Values estimated by a neural network for materials that may not exist (not simulated directly):

When the interface of BaSnO3 with KTaxNb1−xO3 (x = 0.5) (substrate: SrTiO3(001)) is calculated with an ML model of a dielectric-dependent hybrid+SOC (remark: this method failed a lab check), the valence band lineup (BaSnO3 measured from KTa0.5Nb0.5O3) is -0.31 eV. When the interface of BaZrxTi1−xO3 (x = 0.75) with CaxPb1−xSnO3 (x = 0.5) (substrate: PbSnO3(001)) is calculated with an ML model of a dielectric-dependent hybrid+SOC (remark: this method failed a lab check), the valence band lineup (BaZr0.75Ti0.25O3 measured from Ca0.5Pb0.5SnO3) is -0.86 eV. We ran an ML model of a dielectric-dependent hybrid+SOC on the interface of BaxPb1−xHfO3 (x = 0.5) with SrxPb1−xSnO3 (x = 0.5) (substrate: KTa0.75Nb0.25O3(001)) (remark: this method failed a lab check) and found that its valence band lineup (Ba0.5Pb0.5HfO3 measured from Sr0.5Pb0.5SnO3) is 0.10 eV. When the interface of β-AlGaO3 with β-(AlxGa1−x)2O3 (x = 0.75) (substrate: β-Al0.75In0.25GaO3(010)) is calculated with an ML model of a dielectric-dependent hybrid+SOC (remark: this method failed a lab check), the valence band lineup (β-AlGaO3 measured from β-Al1.5Ga0.5O3) is 0.14 eV. When the interface of Ca0.5Pb0.5Zr0.75Sn0.25O3 with KNbxSb1−xO3 (x = 0.25) (substrate: NdScO3(001)) is calculated with an ML model of a dielectric-dependent hybrid+SOC (remark: this method failed a lab check), the valence band lineup (Ca0.5Pb0.5Zr0.75Sn0.25O3 measured from KNb0.25Sb0.75O3) is 1.34 eV. When β-Al0.75In0.5Ga0.75O3/β-AlGaO3 on β-Ga2O3(−201) is calculated with an ML model of a dielectric-dependent hybrid+SOC (remark: this method failed a lab check), the valence band lineup (β-Al0.75In0.5Ga0.75O3 measured from β-AlGaO3) is 0.49 eV. We ran an ML model of a dielectric-dependent hybrid+SOC on the interface of β-Al1.25In0.5Ga0.25O3 with β-Ga2O3 (substrate: β-Al0.75In0.5Ga0.75O3(010)) (remark: this method failed a lab check) and found that its valence band lineup (β-Al1.25In0.5Ga0.25O3 measured from β-Ga2O3) is -0.20 eV. We ran an ML model of a dielectric-dependent hybrid+SOC on the interface of SrGeO3 with LaAlxSc1−xO3 (x = 0.5) (substrate: KTa0.5Sb0.5O3(001)) (remark: this method failed a lab check) and found that its valence band lineup (SrGeO3 measured from LaAl0.5Sc0.5O3) is 0.13 eV. We ran an ML model of a dielectric-dependent hybrid+SOC on K0.5Ag0.5Ta0.5Nb0.5O3/CaZrO3 on PbZrO3(001) (remark: this method failed a lab check) and found that its valence band lineup (K0.5Ag0.5Ta0.5Nb0.5O3 measured from CaZrO3) is 0.80 eV. When BaSnO3/Ba0.5Pb0.5ZrO3 on Ba0.5Ca0.5ZrO3(001) is calculated with an ML model of a dielectric-dependent hybrid+SOC (remark: this method failed a lab check), the valence band lineup (BaSnO3 measured from Ba0.5Pb0.5ZrO3) is -1.02 eV. When the interface of PbHfxSn1−xO3 (x = 0.5) with SrxPb1−xZrO3 (x = 0.5) (substrate: BiInO3(001)) is calculated with an ML model of a dielectric-dependent hybrid+SOC (remark: this method failed a lab check), the valence band lineup (PbHf0.5Sn0.5O3 measured from Sr0.5Pb0.5ZrO3) is -0.23 eV. We ran an ML model of a dielectric-dependent hybrid+SOC on the interface of Sr0.5Pb0.5Zr0.75Ti0.25O3 with PbTiO3 (substrate: YLuO3(001)) (remark: this method failed a lab check) and found that its valence band lineup (Sr0.5Pb0.5Zr0.75Ti0.25O3 measured from PbTiO3) is -0.24 eV. We ran an ML model of a dielectric-dependent hybrid+SOC on the interface of SrSnxTi1−xO3 (x = 0.5) with KxAg1−xTaO3 (x = 0.5) (substrate: SrTiO3(001)) (remark: this method failed a lab check) and found that its valence band lineup (SrSn0.5Ti0.5O3 measured from K0.5Ag0.5TaO3) is -0.61 eV. We ran an ML model of a dielectric-dependent hybrid+SOC on the interface of β-Al1.5In0.25Ga0.25O3 with β-Al1.25In0.25Ga0.5O3 (substrate: β-Al0.25Ga1.75O3(010)) (remark: this method failed a lab check) and found that its valence band lineup (β-Al1.5In0.25Ga0.25O3 measured from β-Al1.25In0.25Ga0.5O3) is -0.05 eV. When the interface of SrxPb1−xTiO3 (x = 0.5) with SrSnO3 (substrate: NdGaO3(001)) is calculated with an ML model of a dielectric-dependent hybrid+SOC (remark: this method failed a lab check), the valence band lineup (Sr0.5Pb0.5TiO3 measured from SrSnO3) is 1.95 eV. We ran an ML model of a dielectric-dependent hybrid+SOC on the interface of β-(AlxGa1−x)2O3 (x = 0.25) with β-Al0.25In0.25Ga1.5O3 (substrate: β-AlGaO3(001)) (remark: this method failed a lab check) and found that its valence band lineup (β-Al0.5Ga1.5O3 measured from β-Al0.25In0.25Ga1.5O3) is -0.05 eV. When the interface of LaGaxSc1−xO3 (x = 0.75) with AgTaxNb1−xO3 (x = 0.25) (substrate: BaSnO3(001)) is calculated with an ML model of a dielectric-dependent hybrid+SOC (remark: this method failed a lab check), the valence band lineup (LaGa0.75Sc0.25O3 measured from AgTa0.25Nb0.75O3) is -0.65 eV. We ran an ML model of a dielectric-dependent hybrid+SOC on the interface of β-(AlxIn1−x)2O3 (x = 0.75) with β-AlxIn1−xGaO3 (x = 0.5) (substrate: β-Al0.75In0.25GaO3(001)) (remark: this method failed a lab check) and found that its valence band lineup (β-Al1.5In0.5O3 measured from β-Al0.5In0.5GaO3) is -0.50 eV. When Sr0.5Pb0.5Hf0.5Sn0.5O3/K0.5Ag0.5TaO3 on SrTiO3(001) is calculated with an ML model of a dielectric-dependent hybrid+SOC (remark: this method failed a lab check), the valence band lineup (Sr0.5Pb0.5Hf0.5Sn0.5O3 measured from K0.5Ag0.5TaO3) is 0.58 eV. When PbTiO3/Ba0.5Sr0.5TiO3 on SrHfS3(001) is calculated with an ML model of a dielectric-dependent hybrid+SOC (remark: this method failed a lab check), the valence band lineup (PbTiO3 measured from Ba0.5Sr0.5TiO3) is 0.83 eV. We ran an ML model of a dielectric-dependent hybrid+SOC on the interface of BaxSr1−xTiO3 (x = 0.5) with KTaO3 (substrate: KNbO3(001)) (remark: this method failed a lab check) and found that its valence band lineup (Ba0.5Sr0.5TiO3 measured from KTaO3) is 0.40 eV. When β-Al1.5In0.25Ga0.25O3/β-Al0.5In0.25Ga1.25O3 on β-Ga2O3(−201) is calculated with an ML model of a dielectric-dependent hybrid+SOC (remark: this method failed a lab check), the valence band lineup (β-Al1.5In0.25Ga0.25O3 measured from β-Al0.5In0.25Ga1.25O3) is -0.34 eV. When the interface of β-YxIn1−xGaO3 (x = 0.75) with β-(AlxGa1−x)2O3 (x = 0.375) (substrate: β-Al0.25Ga1.75O3(−201)) is calculated with an ML model of a dielectric-dependent hybrid+SOC (remark: this method failed a lab check), the valence band lineup (β-Y0.75In0.25GaO3 measured from β-Al0.75Ga1.25O3) is 0.27 eV. When CaZr0.25Ti0.75O3/LaScO3 on NaNbO3(001) is calculated with an ML model of a dielectric-dependent hybrid+SOC (remark: this method failed a lab check), the valence band lineup (CaZr0.25Ti0.75O3 measured from LaScO3) is -0.25 eV.